According to ML-r2SCAN, BiAsSe2S (space group R3m) (at 300 K) has a median v_g of heat-carrying phonons of 1.8 km s⁻¹.

According to ML-r²SCAN+rVV10, KHoZnSe3 (space group Cmcm) (at 300 K) has a median v_g of heat-carrying phonons of 1.7 km s⁻¹.

According to ML-r2SCAN, Pr3NbBi7I3O16 (space group P-3m1) (at 300 K) has a median v_g of heat-carrying phonons of 1.7 km s⁻¹.

According to ML-r²SCAN+U, Ba2CrO6Sb (space group P6_3/mmc, no. 194) (300 K) has a median v_g of heat-carrying phonons of 3.0 km s⁻¹.